Predictions of a model fitted to DFT for known or invented materials (not calculations)

| crystal | space group | case | theory | remark | result |
|---|---|---|---|---|---|
| CrI₃ bilayer | - | - | ML-r2SCAN+rVV10 | this method failed a lab check | work of separation 0.212 J/m² |
| V₆KSe₈ | P3̄, No. 147 | - | ML-r2SCAN+rVV10 | - | shear modulus 42.2 GPa |
| WNaSbO₆ | Imma, No. 74 | - | ML-DFT-r2SCAN | - | bulk modulus 132 GPa |
| AlAs₀.₂₅Sb₀.₇₅–In₀.₇₅Al₀.₂₅As heterointerface (substrate: In₀.₈₂Al₀.₁₈As(001)) | - | - | ML-HSE06 + SOC | this method failed a lab check | electron barrier from the first layer into the second -0.89 eV |
| Ni(001) on C-ended MoC(0001) (tungsten carbide structure) | - | - | ML-r2SCAN+rVV10 | this method failed a lab check | work of separation 6.29 J/m² |
| BiAlCd₂Hf₂ | I4̄2d, No. 122 | - | ML-DFT-r2SCAN | - | bulk modulus 86 GPa |
| Ni₂CuTeO₆ | P4̄m2, No. 115 | - | ML-r2SCAN+U | - | electron effective mass 4.4 electron masses |
| ZnSmPmLi | P4mm, No. 99 | (001) slab | ML-DFT-r2SCAN | - | surface energy 0.83 J/m² |
| GaAu2Zn | Fm-3m | - | ML-DFT-r2SCAN | - | shear modulus 13.1 GPa |
| glassy W-Nb (19 at.% Nb, balance W) | - | - | ML-DFT-r2SCAN | a learned potential made the glass | density 16.02 g/cm³ |
| β-Ga₂O₃–β-AlGaO₃ heterointerface (substrate: β-Al₁.₅Ga₀.₅O₃(2̄01)) | - | - | an ML model of a dielectric-dependent hybrid + SOC | this method failed a lab check | hole barrier from the first layer into the second 0.22 eV |
| Ag2ZnSnTe4 | I-4 | Pd on Ag's site, in the growth that favours it most | ML-r2SCAN+rVV10 with HSE06 band edges | further charges may be stable | formation energy with Fermi level in mid gap 1.08 eV |
| Te-Ga-Ge-Se glass (39 at.% Ga, 15 at.% Ge and 6 at.% Se, balance Te) | - | - | an ML model of a learned potential | - | density 5.04 g/cm³ |
| In₀.₃₁₂₅Ga₀.₆₈₇₅P–AlP heterointerface (substrate: In₀.₅Al₀.₅As(001)) | - | - | ML-HSE06 + SOC | this method failed a lab check | hole barrier from the first layer into the second 0.43 eV |
| Ti₃AlGe₅Mo₄N₂ | R3m, No. 160 | (112̄0) slab | an ML model of the study of adsorption in HSE06+D4 (starting from r2SCAN's structures) | - | adsorption energy of OH by HSE06+D4 -1.67 eV |
| film of TiRu(110) [Pm3̄m] on ZnS(111)B [F4̄3m], fit 2 | - | - | ML-r2SCAN+rVV10 with HSE06 band edges | this method failed a lab check | electron barrier 1.33 eV |